Predictions of a model fitted to DFT for real and hypothetical materials

ML-r²SCAN predicts that the Ge–Y antisite pair in hexagonal In3MnY3Ge2 (space group P-62m) (charge: 0) has an energy to exchange two nearby atoms of 3.04 eV.
ML-r²SCAN+rVV10 predicts that anti-ThCr2Si2-type Gd2BiO2 (001) on top of cubic SrSe (100) (remark: this method failed a lab check) has a work of separation of 0.86 J/m².
ML-r²SCAN predicts that the a-SiO2/radium oxide/a-HfO2 heterostructure (remark: a learned potential made the glass; this method failed a lab check; the HfO2 is largely crystalline) has a threshold shift of -1.120 V.
ML-r²SCAN gives Rb3BaAl2CuS6 (space group Cccm) a static permittivity of 8.8.